Estimates from a network trained on simulations for known or invented materials

When rhombohedral Gd₃AcO₆ (R3̄) is calculated with ML-r2SCAN, quasi-harmonic to first order, the direction-averaged linear expansion coefficient α_L(300 K) computed with the r2SCAN functional is 6.7 ×10⁻⁶ K⁻¹.
When tetragonal ZrFeOsSi₂ (I4̄m2) is calculated with ML-r2SCAN, quasi-harmonic to first order, the direction-averaged linear expansion coefficient α_L(300 K) computed with the r2SCAN functional is 6.7 ×10⁻⁶ K⁻¹.
We ran ML-r²SCAN on monoclinic LaSiO₄ (101̄) (P2₁/c) and found that its VBM depth below vacuum is 6.58 eV.
We ran ML-r²SCAN on Zr3TiSb2P2 (P3m1) and found that its compression modulus is 121 GPa.
We ran ML-r²SCAN on non-crystalline Co–Ga (71 at.% Co and 29 at.% Ga) (remark: a learned potential made the glass) and found that its formation energy per atom (E_form) is 0.00 eV per atom.
When TaAlTiOx glass (Ta:Al:Ti = 66:27:7) is calculated with ML-r2SCAN+rVV10 (remark: a learned potential made the glass), the formation energy per atom (E_form) is -3.08 eV per atom.
We ran ML-HSE06 on pyrochlore Ho₂Ru₂O₇ (remark: 4f levels left out) and found that its predicted electronic band gap is 1.59 eV.
When AlGaN₂ (100) [wurtzite (11-20)] with a SrTiO₃ (100) overlayer is calculated with ML-r2SCAN+rVV10 (remark: this method failed a lab check), the work of separation W_sep is 3.04 J/m².